# Neural-network predictions for real and hypothetical materials (not simulated directly)

Task: estimate the ML-r2SCAN with HSE06's shift result for a-Nb0.41Zr0.33B0.26OxNy (N/(N+O) = 0.44) (remark: a learned potential made the glass; this method failed a lab check).
Answer: estimated Tauc gap 3.07 eV

Task: estimate the ML-r2SCAN with HSE06's shift result for amorphous Hf62Pb20Ge12Zr6 oxide (remark: a learned potential made the glass; this method failed a lab check).
Answer: estimated Tauc gap 4.16 eV

Q: What does ML-r2SCAN with HSE06's shift give for amorphous Zr91Mo9 oxide (remark: a learned potential made the glass; this method failed a lab check)?
A: The estimated Tauc gap is 4.16 eV.

Task: estimate the ML-r2SCAN with HSE06's shift result for amorphous Si47Zr24Hf18Co11 oxide (remark: a learned potential made the glass; this method failed a lab check).
Answer: estimated Tauc gap 5.20 eV

Task: estimate the ML-r2SCAN with HSE06's shift result for a-In0.54Al0.28W0.18O1.77 (remark: a learned potential made the glass; this method failed a lab check).
Answer: estimated Tauc gap 3.72 eV

Q: What does ML-r2SCAN with HSE06's shift give for a-Si0.47La0.21Ti0.17Ca0.15O1.745 (remark: a learned potential made the glass; this method failed a lab check)?
A: The estimated Tauc gap is 4.64 eV.

Q: What does ML-r2SCAN with HSE06's shift give for amorphous Sb54Te18P28 (remark: a learned potential made the glass; this method failed a lab check)?
A: The estimated Tauc gap is 0.27 eV.

Q: What does ML-r2SCAN with HSE06's shift give for amorphous Mo oxynitride with 34% N (remark: a learned potential made the glass; this method failed a lab check)?
A: The estimated Tauc gap is 3.03 eV.

Task: estimate the ML-r2SCAN with HSE06's shift result for amorphous Zr93La7 oxide (remark: a learned potential made the glass; this method failed a lab check).
Answer: estimated Tauc gap 5.10 eV

Q: What does ML-r2SCAN with HSE06's shift give for amorphous Al90C10 oxynitride with 35% N (remark: a learned potential made the glass; this method failed a lab check)?
A: The estimated Tauc gap is 4.56 eV.

Task: estimate the ML-r2SCAN with HSE06's shift result for a-Al0.44Zr0.22Ta0.17La0.17O1.78 (remark: a learned potential made the glass; this method failed a lab check).
Answer: estimated Tauc gap 5.20 eV

Task: estimate the ML-r2SCAN with HSE06's shift result for a-As12Si11Te77 (remark: a learned potential made the glass; this method failed a lab check).
Answer: estimated Tauc gap 0.72 eV